Ir on H-terminated diamond(110) by ML-DFT-r2SCAN → interface energy 1.98 J/m²
Y8In10Fe3Ni27Ag6 [Cm] by ML-DFT-r2SCAN → bulk modulus 122 GPa
a-Ge₂₈S₄₆Sc₂₆ by ML-r²SCAN+rVV10 (remark: a learned potential made the glass) → formation energy -1.01 eV/atom
Al₄C₆Ti₃ (0001) [R3̄m] by ML-DFT-r2SCAN → adsorption energy of H by r2SCAN -0.48 eV
AuBiLa [P6₃/mmc], neutral Au vacancy (V_Au), Au-rich by ML-DFT-r2SCAN → formation energy 0.71 eV
K2Li2Te5 [Cmcm], (010) surface by ML-DFT-r2SCAN → work function 3.55 eV
CsFrO₆P₂ [Pbcm] by ML-DFT-r2SCAN → electron effective mass 0.45 m_e
Cu₁₀Ga₅Hf₅Sc₆ [P2/m] by ML-DFT-r2SCAN → resistivity at 300 K 92 μΩ cm
interface of β-Al₁.₅In₀.₂₅Ga₀.₂₅O₃ with β-Al₀.₅In₀.₂₅Ga₁.₂₅O₃ (substrate: β-Al₀.₅Ga₁.₅O₃(010)) by an ML model of a dielectric-dependent hybrid + SOC (remark: this method failed a lab check) → electron barrier from the first layer into the second -0.76 eV
PdS₃Si (2 2 1) [Pmma] by ML-r²SCAN+rVV10 → ionization potential 6.03 eV
C₁₀H₁₂ClCuNO₄ (0 1 2̄) [P1̄] by an ML model of the study of adsorption in HSE06 (starting from r²SCAN+rVV10's structures) → adsorption energy of CO by HSE06 -0.02 eV
Ba₃CdSe₄ [P4̄m2] by ML-r²SCAN+rVV10, quasi-harmonic to first order → mean linear thermal expansion at 300 K by r2SCAN 12.7 10⁻⁶/K
a-Nb₀.₆Ta₀.₄O₂.₅/GaN by ML-r²SCAN with hybrid band edges (remark: a learned potential made the glass; this method failed a lab check) → electron barrier 0.85 eV
a-Ta₉Ba₄₅S₄₆ by ML-r²SCAN with HSE06's shift (remark: a learned potential made the glass; this method failed a lab check) → predicted Tauc gap 2.54 eV
Im3̄m Li(110) deposited on P3̄m1 Nd₂O₃(0001) by ML-r²SCAN+rVV10 with HSE06 band edges (remark: this method failed a lab check; 4f levels left out) → electron barrier 0.87 eV
Hf3TiSn4PPt3 [Pca21] by ML-DFT-r2SCAN → shear modulus 60 GPa
Sr2RhPtIn4 [Amm2] by ML-DFT-r2SCAN → plasma frequency 4.14 eV
Hf(0001) on a TiO2-terminated SrTiO₃(001) substrate by ML-r²SCAN+rVV10 (remark: this method failed a lab check) → work of separation 2.95 J/m²
RuAl(110) on SnO(001) (litharge structure) by ML-r²SCAN+rVV10 with HSE06 band edges → electron barrier -0.20 eV
a-As₃₆Sb₁₅Te₂₄Se₂₅ by ML-r²SCAN+rVV10 (remark: a learned potential made the glass) → density 5.16 g/cm³
Ba(110) on Sc2O3(110) (bixbyite structure) by ML-r²SCAN+rVV10 with HSE06 band edges → electron barrier 1.02 eV
Cd₃O₈V₂ [Cmce], at 300 K by ML-DFT-r2SCAN → isotopically pure lattice thermal conductivity 2.34 W/(m K)
Nb₄S₈Zr [P6₃/mmc] by ML-DFT-r2SCAN → bulk modulus 88 GPa
Ni(001) on a BaWO₄(001) substrate by ML-r²SCAN+rVV10 (remark: this method failed a lab check) → work of separation 1.01 J/m²